Learned estimates of DFT results for possibly hypothetical materials (not calculations)

| compound | space group | system | method | wavenumber below which vibrational modes carry 90% of the heat current [1/cm] |
|---|---|---|---|---|
| Ga2ZnTe3Se | P1, no. 1 | calculated at 300 K | ML-r2SCAN+rVV10 | 69.5 |
| SrGaSnH | P3m1 | at 300 K | ML-DFT-r2SCAN | 113 |
| SrMo2O12P2 | P21/c, no. 14 | calculated at 300 K | ML-DFT-r2SCAN | 295 |
| orthorhombic LaRhO3 | - | calculated at 300 K | ML-DFT-r2SCAN | 205 |